Surrogate-model predictions

ML-predicted r2SCAN+rVV10 gives HfIr3 (100) grown on GaSb (100) (remark: this method failed a lab check: work of separation) a work of separation of 3.82 J/m². ML-predicted r2SCAN+rVV10 gives AgAlSe2 (103) grown on Ba2CaWO6 (101) a work of separation of 0.87 J/m². ML-predicted r2SCAN+rVV10 predicts that Ir (001) on a CrB-structured YSi (010) substrate (remark: this method has passed no lab check, and failed one on pairs that react) has a work of separation of 4.02 J/m². ML-predicted r2SCAN+rVV10 predicts that YP (100) grown on CaZrO3 (010) (remark: this method failed a lab check: work of separation) has a work of separation of 1.91 J/m². ML-predicted r2SCAN+rVV10 gives ScPt (110) grown on body-centered cubic W (100) a work of separation of 3.93 J/m². ML-predicted r2SCAN+rVV10 predicts that R-3c Al6Ge5(10-11) on C2/c Nb2O5(100) has a work of separation of 1.37 J/m². ML-predicted r2SCAN+rVV10 gives GaSb (110) grown on Mg3Nb6O11 (11-20) a work of separation of 1.24 J/m². ML-predicted r2SCAN+rVV10 predicts that Y2Si2O7 (010) grown on CuRhO2 (10-14) has a work of separation of 1.05 J/m². ML-predicted r2SCAN+rVV10 predicts that ScRh3 (100) grown on Pd3Te2 (010) has a work of separation of 3.32 J/m². ML-predicted r2SCAN+rVV10 gives Im-3m Nb(110) on P63/mmc Sr(10-10) a work of separation of 1.74 J/m². ML-predicted r2SCAN+rVV10 predicts that TbAs (100) grown on CuAl (10-1) has a work of separation of 1.53 J/m². ML-predicted r2SCAN+rVV10 predicts that Pnma Pt2Ge3(100) on I41/amd LuPO4(100) (remark: this method failed a lab check: work of separation) has a work of separation of 0.77 J/m². ML-predicted r2SCAN+rVV10 gives As2S3 (010) grown on Ge2ON2 (100) a work of separation of 1 J/m². ML-predicted r2SCAN+rVV10 gives Ti8C5 (0001) grown on Co2FeAl (111) a work of separation of 4.79 J/m². ML-predicted r2SCAN+rVV10 gives Fd-3m Si(100) on I4/mmm PbF4(001) a work of separation of 4.02 J/m². ML-predicted r2SCAN+rVV10 predicts that TaP (103) grown on polar orthorhombic ZrO2 (110) (remark: this method failed a lab check: work of separation) has a work of separation of 1.5 J/m².